Estimates, from a fitted model

# ML-estimated c-axis lattice constant [nm]
NdLiTeO (P4/nmm) 1.17
La3PtInSe7 (#173) 0.64
Sn0.1Pb0.9Bi4Te7 (#164) 2.80
CePt2Si2C (P4/mmm) 0.71
TbGaFe4 (P6/mmm) 0.403
ZrH8N2F6 (#164) 0.72
Pb0.4Ge0.6WO4 (I41/a) 1.22
Cs3Dy2Br9 (R-3c) 1.58
GdBiO3 (#193) 0.97
OAlGe (#129) 1.22
LiCoPdF6 (#136) 0.77
Ca4YbAg8 (#139) 1.06
InAu (#123) 0.451
Ca3CoNiO6 (#167) 1.15
GeBr3 (#148) 1.83
Fe3TeCu2S6 (#189) 0.84
NiTa0.7V1.3O6 (#136) 0.81
Zn2InBiO6 (#146) 1.61
CrMnAsO (#129) 0.91
Rb8ZnIn10 (#126) 1.45
La3Cu3.92Ca0.08P4O2 (I4/mmm) 1.26
Cs0.3Rb2.7SbSe4 (#161) 1.15
In3V (#139) 0.67
Y2MgNi2 (#127) 0.419
HoWAl4Ge2 (#166) 2.41
CoHS2 (#194) 1.14
Rb3W2O6F3 (#194) 1.29
Ag2SrP4O12 (P4/nbm) 0.95
VNi2Bi9 (P6/mmm) 0.60
CsEr6I12O (#148) 1.52
Fe0.62Cr1.38O3 (#167) 1.49
Ba2NiO3Cl (P4/nmm) 1.58